Machine-learning estimates, not calculations

β-Ga2O3, complex formed by Ga-site Mn and interstitial Li; estimated HSE06 hybrid DFT; binding energy E_b for (Mn(Ga)–Li(i))^{1+} from Mn(Ga)^{0} + Li(i)^{1+} (positive means attraction) 0.11 eV
AlN, complex formed by Al-site Sn and interstitial H; surrogate HSE06 hybrid DFT; binding energy E_b for Fermi level in the middle of the gap (positive means attraction) 0.21 eV
diamond-cubic Ge [Fd-3m], Mg on Ge's site next to interstitial Cr; ML-HSE06 hybrid DFT; binding energy E_b for Fermi level in the middle of the gap (positive means attraction) 1.28 eV
C [Fd-3m], N on C's site next to interstitial Cu; ML-HSE06 hybrid DFT; binding energy E_b for neutral pair from neutral constituents (positive means attraction) 3.09 eV
zinc blende Si0.5Ge0.5, complex formed by Si-site Ga and Si-site Lu, atomically ordered alloy; surrogate HSE06 hybrid DFT; binding energy E_b for (Ga(Si)–Lu(Si))^{0} from Ga(Si)^{1-} + Lu(Si)^{1+} (positive means attraction) 0.31 eV
GaP, complex formed by P-site F and a Ga vacancy defect; surrogate HSE06 hybrid DFT; binding energy E_b for neutral pair from neutral constituents (positive means attraction) 3.7 eV
ZnO, complex formed by Zn-site Ge and O-site S; ML-predicted HSE06 hybrid DFT; binding energy E_b for (Ge(Zn)–S(O))^{2+} from Ge(Zn)^{2+} + S(O)^{0} (positive means attraction) -0.06 eV
C-type Y2O3, complex formed by Y-site Be and O-site Si; estimated HSE06 hybrid DFT; binding energy E_b for Fermi level at the conduction band minimum (positive means attraction) 0.63 eV
diamond cubic Si [Fd-3m], In on Si's site next to Pd on Si's site; surrogate HSE06 hybrid DFT; binding energy E_b for neutral pair from neutral constituents (positive means attraction) 1.21 eV
θ-Al2O3, complex formed by Al-site Si and interstitial Co; surrogate HSE06 hybrid DFT; binding energy E_b for Fermi level at the valence band maximum (positive means attraction) -1.14 eV
GaN, complex formed by Ga-site Cd and interstitial C; surrogate HSE06 hybrid DFT; binding energy E_b for (Cd(Ga)–C(i))^{0} from Cd(Ga)^{1-} + C(i)^{1+} (positive means attraction) 0.98 eV
tetragonal GeO2, complex formed by Ge-site Ba and Ge-site Mg; ML-predicted HSE06 hybrid DFT; binding energy E_b for (Ba(Ge)–Mg(Ge))^{0} from Ba(Ge)^{0} + Mg(Ge)^{0} (positive means attraction) 2.5 eV
α-quartz SiO2 [P3221], N on O's site next to Zn on Si's site; estimated HSE06 hybrid DFT; binding energy E_b for (N(O)–Zn(Si))^{2+} from N(O)^{1+} + Zn(Si)^{1+} (positive means attraction) 3.87 eV
ZrSiO4 [I41/amd], C on O's site next to Sn on Zr's site; ML-predicted HSE06 hybrid DFT; binding energy E_b for (C(O)–Sn(Zr))^{2+} from C(O)^{2+} + Sn(Zr)^{0} (positive means attraction) 1.14 eV
GaSb, complex formed by a Ga vacancy defect and interstitial C; ML-predicted HSE06 hybrid DFT; binding energy E_b for neutral pair from neutral constituents (positive means attraction) 2 eV
cubic BAs, complex formed by antisite B on the As sublattice and interstitial Li; ML-predicted HSE06 hybrid DFT; binding energy E_b for (B(As)–Li(i))^{1-} from B(As)^{2-} + Li(i)^{1+} (positive means attraction) 1.51 eV